# Learned estimates of DFT results for materials that may not exist (not simulated directly)

Formula, Space group, System, Theory, Remark, Result
triclinic Na2Se2O7, P-1, -, ML-r²SCAN, -, r2SCAN high-frequency relative permittivity 2.58
hexagonal Cr47C48P, P-62m, -, ML-r²SCAN, -, Drude plasma energy ħΩ_p 2.50 eV
Cs2Hg2Te2Se, C2/m, -, ML-r2SCAN+rVV10, -, me* 0.273 m₀
RbFe2(SO4)2(OH)·H2O, Cm, -, ML-r²SCAN, -, predicted bandgap energy 1.38 eV
orthorhombic Sr2RhCuAl4, Amm2, -, ML-r²SCAN, -, elastic shear modulus 37.1 GPa
monoclinic Co6Pd2Ge, P2_1/c, (011) surface plane, an ML model of the study of adsorption in HSE06+D4 (starting from r2SCAN's structures), -, CO adsorption energy (HSE06+D4) -1.83 eV
tetragonal Ba2V5O9, P4/mmm, "neutral barium vacancy defect, at the Ba-rich extreme", ML-r²SCAN, -, formation energy E_f 4.48 eV
monoclinic Ni4GeAu, P2_1/m, -, ML-r²SCAN, -, elastic shear modulus 52 GPa
"GaP0.625As0.375/AlSb heterostructure, pseudomorphic on Al0.8125Ga0.1875P(110)", -, -, ML-HSE06 + spin-orbit coupling, this method failed a lab check, conduction band offset (AlSb relative to GaAs0.375P0.625) -0.75 eV
tetragonal Li2NaSbSe4, I-4, -, ML-HSE06, -, predicted bandgap energy 2.52 eV
"film of TaO2(100) [P4_2/mnm] on RuGa2(111) [Fddd], fit 2", -, -, ML-r2SCAN+rVV10 with HSE06 band edges, this method failed a lab check, electron Schottky barrier 0.82 eV
monoclinic RhSnS, P2_1/c, "hydrogen at an interstitial site, defect formation energy minimized over growth conditions", ML-r2SCAN with HSE06 band edges, further charges may be stable, defect formation energy with EF halfway between the VBM and CBM 1.31 eV
monoclinic Sc6GeSe2S3, C2/m, -, ML-HSE06, -, predicted bandgap energy 0.00 eV
Ca6Pd2Ag, P-31m, (0001) surface, ML-RPBE, -, ΔE_S (RPBE) -2.63 eV
orthorhombic SrHo2S4, Pnma, -, ML-r²SCAN, without LO-TO splitting, highest-frequency Γ mode without LO–TO splitting 340 1/cm
rhombohedral K4ThPu3S8, R-3m, -, ML-r2SCAN+rVV10, -, predicted bandgap energy 0.00 eV
tetragonal CaMnIrSi2, I-4m2, -, ML-r²SCAN, -, bulk modulus 119 GPa
"Y0.5Bi0.5Al0.5Lu0.5O3/LaGaO3 heterostructure, pseudomorphic on LSAT(001)", -, -, an ML model of a dielectric-dependent hybrid + spin-orbit coupling, this method failed a lab check, valence band offset (Y0.5Bi0.5Al0.5Lu0.5O3 relative to LaGaO3) 1.31 eV
interface between TaNi2 and ZnS(001), -, -, ML-r2SCAN with HSE06 band edges, this method failed a lab check, electron Schottky barrier 1.24 eV
monoclinic Li2ThCl8, C2/m, temperature: 300, ML-r2SCAN+rVV10, -, "average lattice thermal conductivity κL at 300 K without isotope scattering (Boltzmann transport equation, r2SCAN) 0.97 W/m·K"
interface between Yb3Ge5 and 4H-SiC(0001), -, -, ML-r2SCAN with HSE06 band edges, this method failed a lab check, electron Schottky barrier 1.23 eV
Fe(110) on CaWO4(001) (scheelite structure), -, -, ML-r2SCAN+rVV10 with HSE06 band edges, -, electron Schottky barrier 1.30 eV
K4W2OCl10, I4/mmm, "Cl migration by the interstitial mechanism, charge: 3, path: the easiest", ML-r2SCAN+U on a learned potential's paths, -, barrier height for migration 0.38 eV
monoclinic C18H24Br4P2S8, C2/m, -, ML-r2SCAN+rVV10, -, E_form -0.08 eV per atom